AlP(110) [F-43m]/CrN(100) [Fm-3m] heterojunction
functional: ML-r²SCAN+rVV10 with HSE06 band edges
valence band offset ΔE<sub>v</sub> (positive if lower in CrN): -0.19 eV